| crystal | space group | case | functional | remark | ionization energy [eV] |
|---|---|---|---|---|---|
| TiO2 | Pnnm | (010) surface, from the bulk band edges | ML-r2SCAN | - | 7.76 |
| SnS | Pnma, no. 62 | (201) face, from the bulk band edges | ML-HSE06 | - | 4.94 |
| CaMn3O6 | P21/c | (110) surface, from the bulk band edges | ML-HSE06 | - | 6.28 |
| Al15In3Sb2As20 | Cmm2 | (021) surface, from the bulk band edges | ML-r2SCAN+rVV10 | - | 5.00 |
| Hf6RuWO18 | Pbcn, no. 60 | (211) face, from the bulk band edges | ML-r2SCAN | - | 6.59 |
| C10H12PbN2O6 | C2/c, no. 15 | (100) face, from the bulk band edges | ML-r2SCAN+rVV10 | - | 5.61 |
| Ca2V3O8 | C2/m | (001) surface, from the bulk band edges | ML-HSE06 | - | 4.32 |
| BaPdO2 | Cmcm | (130) surface, from the bulk band edges | ML-HSE06 | - | 4.44 |
| PrIn3(BO3)4 | C2/c, no. 15 | (11-1) face, from the bulk band edges | ML-HSE06 | 4f levels left out | 7.92 |
| NbIBr3 | Immm, no. 71 | (001) face, from the bulk band edges | ML-HSE06 | - | 6.67 |
| In2Te3 | P61 | (10-10) surface, from the bulk band edges | ML-r2SCAN | - | 5.37 |
| MgCoCr4O8 | I-4m2, no. 119 | (100) face, from the bulk band edges | ML-HSE06 | - | 6.12 |
| GeB4Se4 | I-4, no. 82 | (102) face, from the bulk band edges | ML-r2SCAN+rVV10 | - | 5.34 |
| Ba2Al2Te5 | P1 | (01-1) surface, from the bulk band edges | ML-r2SCAN | - | 4.92 |
| NaGeOsO5 | C2/c | (110) surface, from the bulk band edges | ML-r2SCAN | - | 6.09 |
| Cs3CuSn4 | Pmmn | (100) surface, from the bulk band edges | ML-HSE06 | - | 3.01 |
| Ca2Ga2O5 | P21/c, no. 14 | (001) face, from the bulk band edges | ML-r2SCAN | - | 6.00 |
| Mg3SeTe2 | Immm, no. 71 | (010) face, from the bulk band edges | ML-HSE06 | - | 5.03 |
| Ag3RuO4 | P4122, no. 91 | (110) face, from the bulk band edges | ML-r2SCAN | - | 5.31 |
| AgIn3P2Te2 | P-4m2, no. 115 | (001) face, from the bulk band edges | ML-r2SCAN+rVV10 | - | 4.83 |
| Ba(ScO)2(PO4)2 | Fdd2, no. 43 | (010) face, from the bulk band edges | ML-r2SCAN+U | - | 7.24 |
| Ba3PtO2 | Immm, no. 71 | (103) face, from the bulk band edges | ML-r2SCAN+rVV10 | - | 3.31 |
| TiSi4O10 | P-1, no. 2 | (-112) face, from the bulk band edges | ML-r2SCAN | - | 8.31 |
| Li4BaB2N4 | P-1, no. 2 | (001) face, from the bulk band edges | ML-r2SCAN | - | 3.21 |